All results below come from a machine-learned surrogate that estimates what the named method would give; none is a calculation or measurement. Some random noise has been added.

The entry for the nearest-neighbour pair of the S_O substitutional defect and one Se atom in place of a host O atom in quartz-type GeO2 (remark: all defects neutral) records the ML-estimated HSE06 defect-pair binding energy as -0.6 eV.
In the ML-estimated r2SCAN description of the Ga_Si substitutional defect in the interfacial region of TiRu/Si(001) (remark: an idealized interface), the dopant segregation energy is -1.1 eV.
System: the first-neighbour pair formed by one Sn atom in place of a host Si atom and Sc at an interstitial site in SiGe, ordered as zinc blende (the real alloy is random); functional: ML-estimated HSE06; binding energy (neutral pair relative to its separate neutral parts, positive if bound): 0.40 eV.
If ML-estimated HSE06 is used for a vacant site bordered by three Te in substitutional positions in germanium (remark: all defects neutral), the resulting total vacancy-dopant binding energy is about 6.77 eV.
According to ML-estimated r2SCAN, the segregation energy for interstitial Zn at the interface of Si(001) with an overlayer of CuAl (remark: an idealized interface) equals -2.0 eV.
At the ML-estimated r2SCAN level, the relaxed separation work (lower of the values for leaving the impurity on the film or on the substrate) for the interface between CuAu(101) and α-MoB-type MoB(112) containing 2.6e14 atoms/cm² of Mn (remark: not checked against measurements) is 2.4 J/m2.
With exchange and correlation described by ML-estimated HSE06, the complex binding energy (sum of the two neutral formation energies minus that of the neutral pair) for the first-neighbour pair formed by a single Ag adatom and an extra Zr atom on the monolayer in monolayer WS2 is 2.2 eV.
ML-estimated r2SCAN+rVV10 puts the separation energy per unit area (after relaxation, impurity kept on the side that minimizes the energy) for the Mg(0001)/W-ended CuAl2-type W2B(001) junction incorporating 6.0 atoms/nm² of F (remark: this method has passed no lab check, and failed one on pairs that react) at about 2.6 J/m2.
Result for La on a host lattice site and interstitial Al on neighbouring sites in Si, ML-estimated HSE06 level, defect-pair binding energy (all species neutral, positive for attraction): about 2.5 eV.
For a complex of Zn at a site normally held by Si and a single Li interstitial at nearest-neighbour separation in Si (Fd-3m), ML-estimated HSE06 gives the pairing energy (isolated neutral defects minus neutral pair, positive if bound) as 1.35 eV.
